None of the values below was calculated or measured; each is a machine-learned estimate of what the named method would yield. Some random noise has been added.

The defect binding energy (pair and separate parts all uncharged, positive means bound) that estimated HSE06 assigns to the nearest-neighbour pair of substitutional As on the P site and a single Sb atom replacing Ga in zinc-blende GaP is about 0.92 eV.
Method: estimated r2SCAN; property: work of separation after relaxation; structure: Si2N2O(010) (sinoite structure) covered first with 5.8e14 H atoms per square centimetre and then with In(101) (remark: not checked against measurements); value: 0.01 J/m².
Density functional theory with estimated HSE06 puts the neutral-pair binding energy for one Fe atom in place of a host Si atom adjacent to the Ga_Si substitutional defect in SiGe (F-43m) at 0.8 eV.
Entry for O at a site normally held by Ge with Ni occupying one Ge site as its nearest neighbour in SiGe (F-43m): estimated HSE06 binding energy (separated minus paired, all defects neutral) = 0.79 eV.
Density functional theory with estimated r2SCAN+rVV10 puts the relaxed separation work for a film of W(110) on β-YF3-type YF3(001) with Cl at 3.4 atoms per nm² at the interface (remark: this method failed a lab check: a work of adhesion's change between two substrates) at 0.46 J/m2.
Estimated defect-defect binding energy for the nearest-neighbour configuration of Zn at a site normally held by Ge and an interstitial C atom in germanium (remark: all defects neutral) (estimated HSE06): about 1.1 eV.
Estimated HSE06 predicts the sequential binding energy (energy with which the preformed neutral cluster holds one further neutral interstitial) for the defect in Ge made by adding interstitial Pt to a vacant site bordered by four Bi in substitutional positions to be 1.1 eV.
If estimated r2SCAN+rVV10 is used for Pt3Sn(111) bonded to SiO2(0001) (quartz structure) with Mg at 10.9 atoms per nm² in between (remark: this method failed a lab check: a work of adhesion's change between two substrates), the resulting relaxed separation work is 0.4 J/m2.
Density functional theory with estimated HSE06 puts the pair binding energy (energy of the isolated neutral defects minus that of the neutral pair) for Te on the O sublattice next to a single Nb interstitial in SnO at -0.31 eV.
Note on the 1NN complex of Re on a host lattice site with the Re-on-Ge substitution in Ge: defect-pair binding energy (all species neutral, positive for attraction) with estimated HSE06 is about 1.8 eV.
Question: For a film of Au(111) on C49-type TiSi2(001) with 6.7e14 atoms/cm² of H at the interface (remark: this method has passed no lab check, and failed one on pairs that react), what is the work of separation (relaxed, with the impurity staying on whichever surface gives the lower energy) in estimated r2SCAN+rVV10? Answer: about 1.81 J/m².
If estimated r2SCAN is used for Pb(111) bonded to X1 oxyorthosilicate-type La2SiO5(100) with F at 1.40 monolayer coverage in between (remark: not checked against measurements), the resulting relaxed adhesion energy (work per area to split the interface, minimized over which surface keeps the impurity) is 1.3 J/m².
If you need the pair binding energy (neutral charge states, negative if unbound) for SnO2 containing the Bi-on-O substitution and one N atom in place of a host O atom as nearest neighbours, estimated HSE06 gives 1.90 eV.
This section concerns the nearest-neighbour configuration of an interstitial Mn atom and an extra Ta atom between lattice sites in Ge (remark: all defects neutral), whose defect-defect binding energy in estimated HSE06 is 1.94 eV.
Here the neutral complex binding energy for an extra W atom between lattice sites immediately neighbouring substitutional Sn in Ge (Fd-3m) is given by estimated HSE06 as about 0.3 eV.
